Estimates, from a fitted model

# ML-estimated highest phonon frequency [cm⁻¹]; ML-estimated Debye temperature [K]; ML-estimated formation enthalpy [eV/atom]; ML-estimated shear modulus G [GPa]
Rb₂NaV(CN)₆: 2079 220 -0.21 9.3
AgN2Cl: 1385 150 0.09 6.4
ZnSiAg₂Se₄: 422 200 -0.48 17.4
Cd0.7V0.3Sb: 259 180 -0.09 18.0
KSb(GeO₃)₃: 958 400 -1.90 36.4
CrCd₀.₉₅Cu₀.₀₅O₄ (Cmcm): 943 340 -1.60 26.6
GeBrN: 896 250 -0.40 21.7
Mg₆TiO₈: 675 770 -3.10 103
K₂O₁₁P₄: 1308 370 -2.47 19.7
CeHoO₃: 534 380 -3.90 65
Co₃TeSrO₇: 748 400 -1.71 46.6
CaAlSnH: 1104 330 -0.44 30.7
PdO₂I: 681 210 -0.46 20.8
MgTiNb2O8: 873 550 -3.06 72
SmNaO2 (R-3m): 456 410 -3.03 53
Li₃VSe₄: 440 170 -1.03 5.8